Machine-learning estimates (not simulated directly):

ML-r²SCAN gives CScRuPd (F4̄3m, No. 216) a N(EF) of 0.51 per eV per atom.
ML-r²SCAN gives Na5(PO4)Te (P4/nmm) a polaron binding energy Ep (holes) of 277 meV.
ML-r²SCAN gives La₄Ag₃Pt₄Au (Pmm2, No. 25) an interband ε2 at 0.5 eV of 57.
ML-r2SCAN+U predicts that BaCaNi2As2O10 (P-1) has a K of 70 GPa.
ML-r²SCAN gives VAlTiO (P4/nmm, No. 129) a N(EF) of 0.47 per eV per atom.
ML-r²SCAN predicts that Mg₂VPt₉ (P4/mmm, No. 123) has a N(EF) of 0.8 per eV per atom.
ML-r²SCAN gives Ba2CaAl2P4 (C2/m) an estimated band gap volume deformation potential of 2.1 eV.
ML-r2SCAN+SOC gives CdGa₂Te₂ (P2/m, No. 10) a spin-splitting coefficient αCB of 0.000 eV Å.
ML-r²SCAN gives CaCu₇SbAs₄S₁₂ (C2/c, No. 15) a Poisson's coefficient ν of 0.30.
ML-r²SCAN gives In₂TiTa₃ (R3̄m, No. 166) a universal anisotropy index A^U of 1.0.
ML-r²SCAN gives LaTi12C6 (R-3m) a density of 4.7 g cm⁻³.
ML-r2SCANh predicts that Cs₃Al₃Ga₁₃As₁₃ (P1̄, No. 2) has an atomic volume of 25 A^3/atom.